# Machine-learning estimates (not calculations)

[ML-r²SCAN] LaPS4 [#142]: phonon free energy at 50 K = 45.1 meV atom⁻¹
[ML-r2SCAN+rVV10] RaBiBS4 [C2/m]: phonon free energy at 50 K = 42.5 meV atom⁻¹
[ML-r2SCAN+rVV10] BaGa2Te4 [#66]: phonon free energy at 50 K = 19.3 meV atom⁻¹
[ML-r2SCAN+rVV10] BrH2O2Tb [#11]: phonon free energy at 50 K = 135.4 meV atom⁻¹
[ML-r²SCAN] Cd2Ag3Ru9PtO18 [P4/mmm]: phonon free energy at 50 K = 62.4 meV atom⁻¹
[ML-r²SCAN] BiKO8Se2 [#2]: phonon free energy at 50 K = 65.5 meV atom⁻¹
[ML-r²SCAN] Ag2Sb2Th [#164]: phonon free energy at 50 K = 16.4 meV atom⁻¹
[ML-r²SCAN] ordered FrK2As1.5P0.5 [#1]: phonon free energy at 50 K = 16.7 meV atom⁻¹
[ML-r2SCAN+rVV10] As23Ba22Ga7Ti [#59]: phonon free energy at 50 K = 20.3 meV atom⁻¹
[ML-r2SCAN+rVV10] AuCl5S [#14]: phonon free energy at 50 K = 33.4 meV atom⁻¹
[ML-r2SCAN+rVV10] HfO4SSc2 [#166]: phonon free energy at 50 K = 63.7 meV atom⁻¹
[ML-r2SCAN+rVV10] CsGeH [#11]: phonon free energy at 50 K = 74.0 meV atom⁻¹
[ML-r²SCAN] NiO2 [#205]: phonon free energy at 50 K = 79.0 meV atom⁻¹
[ML-r²SCAN] Na2O3Pb [#193]: phonon free energy at 50 K = 50.8 meV atom⁻¹
[ML-r²SCAN] Ti2AlCr6Si3C [F-43m]: phonon free energy at 50 K = 56.1 meV atom⁻¹
[ML-r²SCAN] AgInTi [#216]: phonon free energy at 50 K = 26.5 meV atom⁻¹
[ML-r2SCAN+rVV10] In2Mg6MnS10 [#20]: phonon free energy at 50 K = 41.7 meV atom⁻¹
[ML-r²SCAN] F5ScZn [#2]: phonon free energy at 50 K = 49.8 meV atom⁻¹
[ML-r2SCAN+rVV10] CsHgLaTe3 [#63]: phonon free energy at 50 K = 12.2 meV atom⁻¹
[ML-r2SCAN+rVV10] H12MgO12P6Sn [#148]: phonon free energy at 50 K = 155.0 meV atom⁻¹
[ML-r²SCAN] HfMn2 [#166]: phonon free energy at 50 K = 32.1 meV atom⁻¹
[ML-r²SCAN] L21 Co2SnTa: phonon free energy at 50 K = 30.2 meV atom⁻¹
[ML-r2SCAN+rVV10] I8K3Rb3Sr [#166]: phonon free energy at 50 K = 10.4 meV atom⁻¹
[ML-r²SCAN] Ba3SrFe2O8 [Pm]: phonon free energy at 50 K = 49.5 meV atom⁻¹